## WSi2(001) [I4/mmm] on top of BeAl2O4(010) [Pnma], fit 2
ML-r2SCAN+rVV10 with HSE06 band edges results
remark: this method failed a lab check
n-type barrier height: 3.19 eV

## glassy Se42Te39W19
ML-r²SCAN results
remark: a learned potential made the glass
static dielectric constant: 17.5